# Properties predicted by machine learning for real and hypothetical materials (not simulated directly)

ML-r2SCAN + SOC run on monoclinic C12H8CaN2O6 in P21/c, No. 14 finished: valence-band linear Rashba/Dresselhaus spin-splitting coefficient = 0.0000 eV Å
ML-r2SCAN + SOC run on cubic cesium cadmium uranium oxide (Cs4CdU3O12) in Im-3m, No. 229 finished: valence-band linear Rashba/Dresselhaus spin-splitting coefficient = 0.0000 eV Å
ML-r2SCAN + SOC run on orthorhombic O7 Sb1 Y3 in Amm2, No. 38 finished: valence-band linear Rashba/Dresselhaus spin-splitting coefficient = 0.0771 eV Å
ML-r2SCAN + SOC run on MgY2O4 in Cmme finished: valence-band linear Rashba/Dresselhaus spin-splitting coefficient = 0.0000 eV Å
ML-r2SCAN + SOC run on orthorhombic scandium aluminum titanium oxide (ScAlTiO5) in Pbca, No. 61 finished: valence-band linear Rashba/Dresselhaus spin-splitting coefficient = 0.0000 eV Å
ML-r2SCAN + SOC run on triclinic H13 N3 P12 in P-1, No. 2 finished: valence-band linear Rashba/Dresselhaus spin-splitting coefficient = 0.0000 eV Å
ML-r2SCAN + SOC run on monoclinic Au1 S2 Sb1 in P21/m, No. 11 finished: valence-band linear Rashba/Dresselhaus spin-splitting coefficient = 0.0000 eV Å
ML-r2SCAN + SOC run on monoclinic Ba4 Cd1 Cl24 In6 Mg4 in Cc, No. 9 finished: valence-band linear Rashba/Dresselhaus spin-splitting coefficient = 0.0685 eV Å
ML-r2SCAN + SOC run on monoclinic B2 K2 La2 O7 in P21/c, No. 14 finished: valence-band linear Rashba/Dresselhaus spin-splitting coefficient = 0.0000 eV Å
ML-r2SCAN + SOC run on trigonal Ac3 Al1 N6 P2 in P-3m1, No. 164 finished: valence-band linear Rashba/Dresselhaus spin-splitting coefficient = 0.0000 eV Å
ML-r2SCAN + SOC run on Cs3GaAs2 in P21/c finished: valence-band linear Rashba/Dresselhaus spin-splitting coefficient = 0.0000 eV Å
ML-r2SCAN + SOC run on monoclinic B2 Cl16 In3 Na3 in P21/c, No. 14 finished: valence-band linear Rashba/Dresselhaus spin-splitting coefficient = 0.0000 eV Å
ML-r2SCAN + SOC run on triclinic Ag8 Br2 C10 O6 P1 V2 in P-1, No. 2 finished: valence-band linear Rashba/Dresselhaus spin-splitting coefficient = 0.0000 eV Å
ML-r2SCAN + SOC run on tetragonal Cl1 F1 Na1 in I4/mmm, No. 139 finished: valence-band linear Rashba/Dresselhaus spin-splitting coefficient = 0.0000 eV Å
ML-r2SCAN + SOC run on trigonal lithium palladium bromide (Li2PdBr6) in P-31m, No. 162 finished: valence-band linear Rashba/Dresselhaus spin-splitting coefficient = 0.0000 eV Å
ML-r2SCAN + SOC run on monoclinic Ga1 Lu3 O9 Si1 Sr1 in P21/c, No. 14 finished: valence-band linear Rashba/Dresselhaus spin-splitting coefficient = 0.0000 eV Å